Learned estimates of DFT results for possibly hypothetical materials (not simulated directly):

With ML-r²SCAN, we obtain for the Ti10Ge7(10-10) surface (P-31m) a surface energy γ of 1.87 J m⁻².

Calculations on the La6Fe13Sn(211) surface (I4/mcm) with ML-r²SCAN yield a surface energy γ of 1.19 J m⁻².

Calculations on the Mg14InBi(20-21) surface (P-6m2) with ML-r²SCAN yield a surface energy γ of 0.60 J m⁻².

With ML-r²SCAN, we obtain for the (011) surface of Hf5ZnSnAs2 (Cmcm) a surface energy γ of 1.61 J m⁻².